Surrogate-model predictions

At the ML-r2SCAN+rVV10 level, an orthorhombic PdGe(101)/cubic BeS(111)A junction (remark: this method failed a lab check: work of separation) shows a work per unit area to separate the interface into two free surfaces of 0.9 J/m^2.

At the ML-r2SCAN+rVV10 level, a hexagonal Tm(0001)/hexagonal Nb2GaC(0001) junction shows a work per unit area to separate the interface into two free surfaces of 3.62 J/m^2.

According to ML-r2SCAN+rVV10, a rhombohedral HgIn(10-14)/orthorhombic Fe3Al2Si4(001) junction has a work per unit area to separate the interface into two free surfaces of 2.18 J/m^2.

According to ML-r2SCAN+rVV10, P6/mmm SrPd5(0001) on P-3m1 HfTe2(0001) has a work per unit area to separate the interface into two free surfaces of 1.38 J/m^2.

At the ML-r2SCAN+rVV10 level, the Ta(110)–Zr-terminated 211 MAX-structured Zr2SnC(0001) interface (remark: this method has passed no lab check, and failed one on pairs that react) shows a reversible work per unit area to separate the interface into two free surfaces of 4.09 J/m^2.

At the ML-r2SCAN+rVV10 level, an orthorhombic ScGe2(001)/tetragonal ZnF2(100) junction (remark: this method failed a lab check: work of separation) shows a work per unit area to separate the interface into two free surfaces of 1.41 J/m^2.

According to ML-r2SCAN+rVV10, Pbca ZnAs(010) on P-3m1 BaMg2Bi2(10-11) has a work per unit area to separate the interface into two free surfaces of 0.82 J/m^2.

At the ML-r2SCAN+rVV10 level, a hexagonal NbSi2(0001)/orthorhombic Ag2BaSnSe4(010) junction (remark: this method failed a lab check: work of separation) shows a work per unit area to separate the interface into two free surfaces of 1.26 J/m^2.